Properties predicted by machine learning for possibly hypothetical materials.

[ML-HSE06 + SOC] AlAs0.3125P0.6875/In0.6875Ga0.3125As0.4375P0.5625 on Ge(110) (remark: this method failed a lab check): electron barrier from AlAs0.3125P0.6875 into In0.6875Ga0.3125As0.4375P0.5625 = -0.1 eV
[ML-r2SCAN meta-GGA] Br impurity in Ti at T = 900 K: GB segregation free energy = -0.5 eV
[ML-r2SCAN meta-GGA] Sc3RuC4 contact on 6H-SiC(000-1): interfacial energy per unit area (γ_int) = 1.5 J m⁻²
[ML-r2SCAN+rVV10] amorphous P2O5/GeO2-doped SiO2 (11.1 mol% P2O5 and 10 mol% GeO2) (remark: a learned potential made the glass): elastic modulus (E) = 61 GPa
[ML-r2SCAN with hybrid band edges] amorphous Sm0.6Ta0.4O1.9/Si3Ge insulator-semiconductor interface (remark: a learned potential made the glass; this method failed a lab check; 4f levels left out): ΔEc (Sm0.6Ta0.4O1.9 relative to Si3Ge) = 1.7 eV
[ML-HSE06 hybrid DFT] CuBTeS (Cc), antisite sulfur on the boron sublattice (remark: further charges may be stable): transition level ε(0/1-) measured from the VBM = 0.6 eV
[ML-r2SCAN meta-GGA] Pt3Pd9Mo2Cr2 (P3m1): estimated band gap Eg = 0.0 eV
[ML-r2SCAN+rVV10] Au2CsNaS2 (Amm2): hole effective mass mp* = 1.0 m₀